tetragonal Ti₂Mn₄GaS (P4/mmm) / ML-r²SCAN / width of the hyperbolic frequency range 0.000 eV